crystal  theory  remark  predicted Tauc gap [eV]
non-crystalline Ta₀.₇₄Zr₀.₂₄Nb₀.₀₂O₂.₃₈  ML-r²SCAN with HSE06's shift  a learned potential made the glass; this method failed a lab check  4.67
non-crystalline Si₀.₃₇Se₀.₃₇Ge₀.₂₆  ML-r²SCAN with HSE06's shift  a learned potential made the glass; this method failed a lab check  1.16